Note: every value here is a machine-learned estimate of the named method's result; none was calculated or measured. Some random noise has been added.

[surrogate HSE06] The pair dissociation energy (energy needed to split the neutral pair into isolated neutral defects) for the nearest-neighbour configuration of Ta at a site normally held by Si and Sb substituting for Hf in hafnon, HfSiO4 is about 1.1 eV.
We consider a vacancy on the Ga sublattice directly beside Be substituting for Ga in InGaZnO4, for which the surrogate HSE06 association energy (energy released on pairing, with all species neutral) is about 0.2 eV.
We report the surrogate HSE06 binding energy for a defect pair in rutile GeO2 with one Li atom in place of a host Ge atom next to an extra Co atom between lattice sites (remark: all defects neutral) as 6.4 eV.
The surrogate HSE06 functional places the pair dissociation energy (energy needed to split the neutral pair into isolated neutral defects) for the first-neighbour pair formed by the V_Sn defect and Sr at a site normally held by Sn in SnO (P4/nmm) at 0.3 eV.
The table lists the surrogate HSE06 pair binding energy (neutral charge states, negative if unbound) for the N_O substitutional defect and the La_Y substitutional defect on neighbouring sites in bixbyite Y2O3 as about 0.1 eV.
Q: What is the surrogate HSE06 binding energy (cost of moving the two defects far apart, all species neutral) for a complex of Cr substituting for W and interstitial Na at nearest-neighbour separation in bulk 2H-WS2? A: about 1.11 eV.
Checked the surrogate HSE06 pairwise binding energy for a single Pd interstitial adjacent to one Ti atom in an interstitial position in GaP (remark: all defects neutral) and got 1.1 eV.
Going by surrogate HSE06, the binding energy (cost of moving the two defects far apart, all species neutral) for the Co_W substitutional defect paired with P substituting for Se at nearest-neighbour distance in bulk 2H-WSe2 should be about 0.4 eV.
For monoclinic HfO2 with Re at a site normally held by Hf sitting right next to substitutional As on the Hf site, the surrogate HSE06 binding energy (drop in energy from two distant neutral defects to one neutral pair) is 4.9 eV.
Within the surrogate HSE06 approximation, the neutral-pair binding energy for a pair of adjacent defects in monolayer WS2 comprising the vanadium adatom and Cl at a site normally held by S takes the value 3.2 eV.
For the neutral binding energy (referenced to the two isolated neutral defects, positive if pairing is favoured) for S occupying one Se site next to one B atom in an interstitial position in ZnSe (F-43m), the surrogate HSE06 value is about 1.3 eV.
